Surrogate-model predictions

{"compound": "I4/mcm Ni2B(101) on P4/mmm MnPd(001)", "method": "estimated r2SCAN+rVV10", "work per unit area to separate the interface into two free surfaces [J/m2]": 3.93}
{"compound": "BaSnO3(110) with a BAs(110) overlayer", "method": "estimated r2SCAN+rVV10", "work per unit area to separate the interface into two free surfaces [J/m2]": 2.22}
{"compound": "BiSe2(100) with an InP(110) overlayer", "method": "estimated r2SCAN+rVV10", "work per unit area to separate the interface into two free surfaces [J/m2]": 0.88}
{"compound": "P42/mnm CoGa3(100) on Pa-3 PtAs2(110)", "method": "estimated r2SCAN+rVV10", "remark": "this method failed a lab check: work of separation", "work per unit area to separate the interface into two free surfaces [J/m2]": 2.06}